compound, functional, widest gap in the phonon density of states [cm^-1]
orthorhombic thallium iodide, ML-r2SCAN+rVV10, 3